Estimates from a network trained on simulations

When SiC (110) (F-43m) deposited on cubic CsBr (110) is calculated with ML-r2SCAN+rVV10 with HSE06 band edges, the valence band step from the substrate to the film is 1.63 eV.
When a single strontium impurity atom in Ir (iridium) (Fm-3m) is calculated with ML-DFT-r2SCAN, the dissolution energy from the elemental solute is 3.53 eV.
When Al4Ni2Ge2Te3O9 (C2) is calculated with ML-DFT-HSE06, the optical dielectric constant is 4.80.
We ran ML-DFT-HSE06 on Cd3SiO5 (tricadmium silicate) (P4/nmm) and found that its optical dielectric constant is 3.76.
We ran ML-HSE06+SOC on In0.875Ga0.125As/Cd0.5Mg0.5Se0.625Te0.375 on GaSb(110) (remark: this method failed a lab check) and found that its valence band step from the second layer to the first layer is 0.76 eV.
We ran ML-DFT-PBEsol on Ti5Cd4C3 (R-3m) and found that its intrinsic resistivity at 300 K is 14.7 μΩ-cm.
When the gallium–indium anti-site defect pair in chalcopyrite In0.5Ga0.5As (charge: 0) is calculated with ML-r2SCAN+rVV10, the antisite pair formation energy (nearby sites) is 0.07 eV.
We ran ML-HSE06+SOC on the Si0.25Ge0.71875Sn0.03125/Zn0.3125Mg0.6875S0.5Se0.5 heterojunction, strained to Si0.125Ge0.875 (001) (remark: this method failed a lab check) and found that its valence band step from the second layer to the first layer is 2.20 eV.
We ran ML-r2SCAN+rVV10 on bilayer PbSb2S4 (remark: this method failed a lab check) and found that its interlayer separation energy is 0.290 J m-2.
We ran ML-r2SCAN+rVV10 with HSE06 band edges on cubic Cs2PbCl6 (110) deposited on cubic ZnSe (110) and found that its valence band step from the substrate to the film is -2.06 eV.
When Tb7ErNb8FeSi7 (P4/nmm) is calculated with ML-DFT-PBEsol, the shear modulus is 49 GPa.
We ran ML-r2SCAN+rVV10 on K7BaSbTe3 (Immm) and found that its effective mass of electrons is 0.33 m_e.
We ran ML-DFT-r2SCAN on GdMoO4Cl (C2/m) (remark: without LO-TO splitting) and found that its highest optical phonon frequency at Γ is 963 cm^-1.
We ran ML-r2SCAN with HSE06 band edges on Ce vacancy in Ba2CeO4 (I4/mmm) (in the growth that favours it most) (remark: further charges may be stable) and found that its formation energy ΔE_f with the Fermi level at the center of the bandgap is 3.42 eV.
When Bi2MnCl8 (C2/m) is calculated with ML-DFT-HSE06, the estimated energy band gap is 3.78 eV.
When Ti3Cu4 on ZnTe(110) is calculated with ML-r2SCAN with HSE06 band edges (remark: this method failed a lab check), the Schottky barrier height for electrons is 0.82 eV.
When the (11-4) surface of MgAl6O10 (Cm) (from the bulk band edges) is calculated with ML-DFT-HSE06, the ionisation energy is 7.98 eV.
We ran ML-DFT-r2SCAN on crystalline IrNb/a-HfO2, interfacial oxygen 7 nm⁻² (remark: a learned potential made the glass; this method failed a lab check) and found that its WF_eff is 4.64 eV.
We ran ML-r2SCAN+rVV10 on a-Ge21Si30Te49 (remark: a learned potential made the glass) and found that its mass density (ρ) is 4.59 g/cc.
We ran ML-DFT-r2SCAN on ScTa3Ti2C4 (P1) and found that its formation energy per atom is -0.79 eV atom⁻¹.
We ran ML-r2SCAN on a learned potential's paths on vacancy-mediated O self-diffusion in Ba5Ag2AuO (Cmc21) (path: the easiest) and found that its migration energy barrier is 1.71 eV.
We ran ML-r2SCAN+rVV10 on a-(ZnO)0.54(SnO2)0.35(ZrO2)0.11 (remark: a learned potential made the glass) and found that its mass density (ρ) is 6.06 g/cc.
We ran ML-r2SCAN and r2SCAN+rVV10 on Ca2ScAlSe5 (Cmc21) and found that its optical dielectric constant is 6.29.
We ran ML-r2SCAN+rVV10 on HfAlMg2 (P4/mmm) and found that its ω_p is 4.94 eV.